Surrogate-model predictions for real and hypothetical materials (not calculations).

Calculations on a hexagonal Ru(0001)/orthorhombic Na2PtO2(001) junction with ML-r2SCAN+rVV10 (remark: this method failed a lab check) yield a work of separation of 0.79 J/m². With ML-r2SCAN+rVV10, we obtain for a TaN(11-20) (P-6m2)/WC-type MoP(10-11) junction (remark: this method failed a lab check) a work of separation of 4.02 J/m². Calculations on a cubic GaSb(110)/Be2SnO4(010) (Imma) [spinel (110)] junction with ML-r2SCAN+rVV10 (remark: this method failed a lab check) yield a work of separation of 1.11 J/m². With ML-r2SCAN+rVV10, we obtain for a cubic SrPd2(110)/cubic InSb(100) junction (remark: this method failed a lab check) a work of separation of 2.06 J/m². Calculations on a fcc Al(100)/SrGeF6(10-10) (R-3m) junction, lattice match 4 with ML-r2SCAN+rVV10 (remark: this method failed a lab check) yield a work of separation of 0.22 J/m². With ML-r2SCAN+rVV10, we obtain for a hexagonal Nd(0001)/hexagonal Si3N4(10-10) junction (remark: this method failed a lab check) a work of separation of 3.31 J/m². With ML-r2SCAN+rVV10, we obtain for P42/mnm TiO2(100) on P4/nmm LaSF(001) (remark: this method failed a lab check) a work of separation of 0.62 J/m². Calculations on a rhombohedral GeSb2Te4(0001)/pyrochlore Lu2Sn2O7(110) junction with ML-r2SCAN+rVV10 (remark: this method failed a lab check) yield a work of separation of 0.31 J/m². With ML-r2SCAN+rVV10, we obtain for a cubic SrO(100)/cubic Y3Al5O12(110) junction (remark: this method failed a lab check) a work of separation of 1.75 J/m². Calculations on a SiC(110) (F-43m)/cubic KZnF3(100) junction with ML-r2SCAN+rVV10 (remark: this method failed a lab check) yield a work of separation of 2.13 J/m². Calculations on Fm-3m SrF2(111) on R-3c LaCuO3(10-14) with ML-r2SCAN+rVV10 (remark: this method failed a lab check) yield a work of separation of 0.90 J/m². With ML-r2SCAN+rVV10, we obtain for C2/m MgMoO4(110) on Pnma CaZrO3(010), fit 4 (remark: this method failed a lab check) a work of separation of 1.14 J/m². With ML-r2SCAN+rVV10, we obtain for an orthorhombic SiSe2(110)/orthorhombic Sr2Si(001) junction (remark: this method failed a lab check) a work of separation of 0.59 J/m². Calculations on a 4H-CdBr2(0001) [4H polytype]/triclinic Ca2V2O7(001) junction with ML-r2SCAN+rVV10 (remark: this method failed a lab check) yield a work of separation of 0.25 J/m². With ML-r2SCAN+rVV10, we obtain for a cubic Sc2O3(100)/hexagonal CdSe(11-20) junction (remark: this method failed a lab check) a work of separation of 0.83 J/m². With ML-r2SCAN+rVV10, we obtain for a fluorite-type PtIn2(110)/monoclinic MoO2(10-1) junction, lattice match 3 (remark: this method failed a lab check) a work of separation of 1.02 J/m².